Compound, Symmetry, Functional, Surface energy [J/m2]
ordered K0.125Li1.875O(111), No. 216, ML-DFT-r2SCAN, 0.6
Sr3RuSb3(01-1), No. 1, ML-r²SCAN+rVV10, 0.6